Machine-learning estimates, not calculations

tetragonal Hf3Si2(100) deposited on δ-Ni2Si(100) / ML-predicted r²SCAN+rVV10 / ideal work of separation: 5.05 J/m2
P63/mmc ScTe(10-13) on P63/mmc SrIn2P2(0001) / ML-predicted r²SCAN+rVV10 (remark: this method failed a lab check: work of separation) / ideal work of separation: 1.69 J/m2